Estimated by a model fitted to DFT

1. GaP, P-vacancy-assisted migration of P-site Se, neutral: surrogate HSE06 hybrid DFT migration barrier 2.86 eV
2. Mo, Mo-vacancy-assisted migration of Mo-site Zn: estimated r2SCAN meta-GGA migration barrier 1.52 eV
3. ZnS (F-43m), Nb migration by the vacancy mechanism, zinc-blende, on Zn's site, paired with a vacancy of Zn, charge +1: ML-r2SCAN meta-GGA migration barrier 1.81 eV
4. SiC (F-43m), H migration by the vacancy mechanism, 3C, on Si's site, paired with a vacancy of Si, charge 0: estimated r2SCAN meta-GGA migration barrier 4.8 eV
5. ZnTe, Zn-vacancy-assisted migration of Zn-site La, -1 charge state: ML-predicted HSE06 hybrid DFT migration barrier 1.7 eV
6. AlN, Ar interstitial migration, neutral: estimated HSE06 hybrid DFT migration barrier 1.14 eV
7. HfZrO4 (Pc), Ar interstitial migration, ordered ferroelectric, neutral: surrogate r2SCAN meta-GGA migration barrier 1.54 eV
8. TaC (Fm-3m), Te migration by the vacancy mechanism, rock-salt, on C's site, paired with a vacancy of C: ML-predicted r2SCAN meta-GGA migration barrier 4.87 eV
9. Ti (P63/mmc), H migration by the vacancy mechanism, hcp, on Ti's site, paired with a vacancy of Ti: surrogate r2SCAN meta-GGA migration barrier 0.83 eV
10. Cu2O (Pn-3m), Y interstitial migration, cuprite, +3 charge state: ML-predicted r2SCAN meta-GGA migration barrier 0.58 eV
11. GaN, Ru interstitial migration, +1 charge state: surrogate HSE06 hybrid DFT migration barrier 1.33 eV
12. Cu, Cu-vacancy-assisted migration of Cu-site O: surrogate r2SCAN meta-GGA migration barrier 0.77 eV
13. Sc2O3 (Ia-3), Br migration by the interstitial mechanism, bixbyite, charge +1: ML-r2SCAN meta-GGA migration barrier 1.53 eV
14. WSe2 (P63/mmc), Br migration by the interstitial mechanism, bulk 2H, charge +1: estimated r2SCAN meta-GGA migration barrier 0.96 eV
15. Si, B interstitial migration, +3 charge state: ML-estimated r2SCAN meta-GGA migration barrier 0.6 eV
16. TiO2 (P42/mnm), Pd interstitial migration, rutile, neutral: estimated HSE06 hybrid DFT migration barrier 0.72 eV
17. In2O3 (Ia-3), C interstitial migration, bixbyite, -2 charge state: ML-estimated r2SCAN meta-GGA migration barrier 1.88 eV
18. GeO2 (P42/mnm), Co interstitial migration, rutile, +3 charge state: estimated HSE06 hybrid DFT migration barrier 2.06 eV
19. Ge, W interstitial migration, +2 charge state: surrogate r2SCAN meta-GGA migration barrier 1.12 eV
20. CdTe (F-43m), O migration by the vacancy mechanism, zinc-blende, on Te's site, paired with a vacancy of Te, charge +2: ML-predicted HSE06 hybrid DFT migration barrier 1.23 eV
21. YOF (R-3m), Y-vacancy-assisted migration of Y-site Be, rhombohedral, -4 charge state: ML-predicted r2SCAN meta-GGA migration barrier 2.52 eV
22. ZrN (Fm-3m), N-vacancy-assisted migration of N-site Ga, rock-salt: ML-estimated r2SCAN meta-GGA migration barrier 3.9 eV
23. SiGe (F-43m), La migration by the interstitial mechanism, ordered zinc-blende, charge +3: ML-predicted HSE06 hybrid DFT migration barrier 1.72 eV
24. Al2O3 (R-3c), Sb interstitial migration, corundum, neutral: ML-estimated HSE06 hybrid DFT migration barrier 1.53 eV
25. Y3Al5O12 (Ia-3d), O-vacancy-assisted migration of O-site S, garnet, neutral: surrogate HSE06 hybrid DFT migration barrier 3.76 eV
26. TaN (P-6m2), N-vacancy-assisted migration of N-site Mo, WC-type: estimated r2SCAN meta-GGA migration barrier 4.84 eV
27. InP, In-vacancy-assisted migration of In-site Al, -3 charge state: ML-predicted r2SCAN meta-GGA migration barrier 2.24 eV
28. HfO2 (P21/c), Te interstitial migration, monoclinic, +2 charge state: ML-r2SCAN meta-GGA migration barrier 2.37 eV
29. MgO, Mn interstitial migration, +3 charge state: ML-r2SCAN meta-GGA migration barrier 0.95 eV
30. ZnO, Ti interstitial migration, +2 charge state: surrogate HSE06 hybrid DFT migration barrier 1.15 eV
31. SiO2 (P3221), Ge interstitial migration, α-quartz, -2 charge state: ML-estimated r2SCAN meta-GGA migration barrier 0.93 eV
32. YF3 (Pnma), Ga interstitial migration, orthorhombic, +3 charge state: ML-estimated r2SCAN meta-GGA migration barrier 1.63 eV